Properties predicted by machine learning for possibly hypothetical materials (not calculations)

With ML-r2SCAN, we obtain for orthorhombic BiSrRb (Pnma) an optical permittivity ε<sub>opt</sub> of 6.55. Calculations on CaZrO3/NaTa0.5Sb0.5O3 on SrTiO3(001) with an ML model of a dielectric-dependent hybrid + spin-orbit coupling (remark: this method failed a lab check) yield a valence band offset E<sub>v</sub>(CaZrO<sub>3</sub>) − E<sub>v</sub>(NaTa<sub>0.5</sub>Sb<sub>0.5</sub>O<sub>3</sub>) of 0.28 eV. With ML-r²SCAN+U, we obtain for monoclinic CrMgF<sub>5</sub> (C2/m) a predicted band gap of 3.37 eV. With ML-HSE06 + spin-orbit coupling, we obtain for In0.125Ga0.875As0.25Sb0.75/Al0.25Ga0.75Sb on InAs(001) (remark: this method failed a lab check) a valence band offset E<sub>v</sub>(In<sub>0.125</sub>Ga<sub>0.875</sub>As<sub>0.25</sub>Sb<sub>0.75</sub>) − E<sub>v</sub>(Al<sub>0.25</sub>Ga<sub>0.75</sub>Sb) of 0.03 eV. With ML-r2SCAN, we obtain for Sr2MnRh3Ge4 (P-4m2) a shear modulus of 39.3 GPa. With ML-r²SCAN+rVV10 with HSE06 band edges, we obtain for the GaP(110)/Gd<sub>2</sub>Ti<sub>2</sub>O<sub>7</sub>(100) heterojunction (remark: 4f levels left out) a valence band offset E<sub>v</sub>(GaP) − E<sub>v</sub>(Gd<sub>2</sub>Ti<sub>2</sub>O<sub>7</sub>) of 3.05 eV. Calculations on monolayer ZrS3 on graphite with ML-r²SCAN+rVV10 yield an unrelaxed interfacial cleavage energy of 0.32 J/m^2. Calculations on an orthorhombic W<sub>2</sub>C(100) slab (Pbcn) with an ML model of the study of adsorption in HSE06+D4 (starting from r²SCAN+rVV10's structures) yield an adsorption energy E<sub>ads</sub> of CO calculated using HSE06 with the D4 dispersion correction of -2.47 eV. With ML-DD-RSH-CAM, we obtain for an O vacancy (V<sub>O</sub>) in monoclinic OsK<sub>2</sub>Rb<sub>3</sub>O<sub>6</sub> (C2/m) (remark: further charges may be stable) a transition level ε(0/+) measured from the VBM of 2.18 eV. With ML-r2SCAN, we obtain for the (10-10) surface of ZnSnS2 (P63mc) a surface energy of 0.27 J/m^2. With ML-r2SCAN, we obtain for the TaRu/GaAs(001) metal-semiconductor junction an interface energy per unit area of 0.74 J/m^2. With ML-HSE06, on the structure from r²SCAN, we obtain for tetragonal AlMg<sub>30</sub>CuO<sub>32</sub> (P4/mmm) a high-frequency dielectric constant (HSE06) of 2.94. Calculations on amorphous Al49Ti31Nb20 oxide with ML-r²SCAN+rVV10 (remark: a learned potential made the glass) yield a mass density ρ<sub>m</sub> of 3.84 g/cm^3. Calculations on monoclinic KBiC<sub>2</sub>O<sub>6</sub> (P2<sub>1</sub>) with ML-r2SCAN yield an optical permittivity ε<sub>opt</sub> of 3.05. With ML-HSE06, we obtain for a neutral O vacancy (V<sub>O</sub>) in tetragonal ordered Sn<sub>0.375</sub>Ge<sub>0.625</sub>O<sub>2</sub> (I-4) (O-rich) a formation enthalpy of 2.94 eV. Calculations on a SrHfO<sub>3</sub>/BiSc<sub>0.75</sub>Al<sub>0.25</sub>O<sub>3</sub> heterostructure, pseudomorphic on BiInO<sub>3</sub>(001) with an ML model of a dielectric-dependent hybrid + spin-orbit coupling (remark: this method failed a lab check) yield a conduction band offset E<sub>c</sub>(BiAl<sub>0.25</sub>Sc<sub>0.75</sub>O<sub>3</sub>) − E<sub>c</sub>(SrHfO<sub>3</sub>) of -1.95 eV. Calculations on Ni on Co's site in Co2Pt3O8 (C2/m) with an ML model of the study of a defect (r²SCAN, against HSE06's band edges) (remark: further charges may be stable) yield a ΔE<sub>f</sub> of the defect at midgap under optimal growth conditions for its formation of 0.21 eV. Calculations on ZrNi2Ga on c-BN(001) with ML-r²SCAN with HSE06 band edges (remark: this method failed a lab check) yield an electron Schottky barrier of 3.15 eV. With ML-r²SCAN+rVV10 with HSE06 band edges, we obtain for 1L SnO on a Ca<sub>2</sub>N electrode (remark: this method failed a lab check) an electron Schottky barrier of 1.60 eV. With ML-r²SCAN+rVV10, we obtain for a Cu(111) coating on TiSi<sub>2</sub>(111) (C54 structure) (remark: this method failed a lab check) a work of separation of 2.76 J/m^2. With ML-r2SCAN, we obtain for monoclinic Sc<sub>6</sub>P<sub>2</sub>S (P2<sub>1</sub>/c) a Drude plasma energy ħΩ_p of 1.56 eV. With ML-r2SCAN, we obtain for triclinic CdV<sub>12</sub>Mn<sub>3</sub>Mg<sub>2</sub>O<sub>36</sub> (P1) a hole effective mass m<sub>h</sub>* of 16.2 m₀. With ML-r2SCAN, we obtain for hexagonal Sn<sub>2</sub>PdSc<sub>6</sub> (P-62m) a bulk modulus B of 77 GPa. Calculations on cubic Ga<sub>2</sub>MnTa<sub>2</sub>Zr<sub>4</sub> (Im-3m) with ML-r2SCAN yield a shear modulus of 51 GPa. Calculations on Ru3Sb (Pm-3n) with ML-PBEsol + spin-orbit coupling yield a resistivity ρ at 300 K of 54 micro-ohm cm. With ML-r²SCAN with HSE06 band edges, we obtain for the PdSn<sub>4</sub>/ZnO(0001) metal-semiconductor junction (remark: this method failed a lab check) an electron Schottky barrier of -0.11 eV. With ML-r2SCAN, we obtain for a tetragonal SnGa<sub>2</sub>MgN<sub>4</sub>(102) slab (I-42m) an IP of 5.22 eV. With ML-r²SCAN with HSE06 band edges, we obtain for substitutional Cl on the O site (Cl<sub>O</sub>) in γ-Mg<sub>2</sub>GeO<sub>4</sub> (remark: further charges may be stable) a transition level ε(-/0) measured from the VBM of 4.75 eV. Calculations on monolayer SnS on VN(100) with ML-r²SCAN+rVV10 with HSE06 band edges (remark: this method failed a lab check) yield an electron Schottky barrier of 0.60 eV. With ML-HSE06 + spin-orbit coupling, we obtain for an AlSb<sub>0.1875</sub>P<sub>0.8125</sub>/Ga<sub>0.875</sub>In<sub>0.125</sub>P heterostructure, pseudomorphic on Al<sub>0.625</sub>Ga<sub>0.375</sub>P(110) (remark: this method failed a lab check) a conduction band offset E<sub>c</sub>(In<sub>0.125</sub>Ga<sub>0.875</sub>P) − E<sub>c</sub>(AlP<sub>0.8125</sub>Sb<sub>0.1875</sub>) of 0.69 eV. With ML-r2SCAN, we obtain for a monoclinic AlSr<sub>2</sub>SbO<sub>6</sub>(10-1) slab (P2<sub>1</sub>/c) (from the bulk band edges) an IP of 6.60 eV. With ML-r²SCAN+rVV10, we obtain for tetragonal MoNa<sub>2</sub>Se<sub>4</sub> (I-4) a shear modulus of 7.3 GPa.